Estimates, from a fitted model

Hg$_8$PbO$_6$ — ML-estimated melting temperature T_m: 768 K
H$_8$SeN$_2$Cl$_6$ — ML-estimated optical refractive index: 1.8
HSb$_5$O$_8$ — ML-estimated band gap: 2.8 electron volts
TlGaO2 — ML-estimated band gap: 3.5 electron volts
LiBrO2 — ML-estimated elastic constant C33: 210 GPa
In1.3Ag0.8S2.2 — ML-estimated band gap: 1.7 electron volts
CsAl$_3$O$_5$ — ML-estimated band gap: 6.2 electron volts
Ba$_3$HoOs$_{0.1}$Ru$_{1.9}$O$_9$ — ML-estimated volume per atom: 14.4 Å³ per atom
Sr28N11 — ML-estimated melting temperature T_m: 1103 K
Tb1.8Nd0.2GdO4I — ML-estimated band gap: 4.1 electron volts
Li$_2$Ga$_2$SiTe$_6$ — ML-estimated band gap: 2.9 electron volts
CuSbSe — ML-estimated thermal conductivity: 1.23 W/(m K)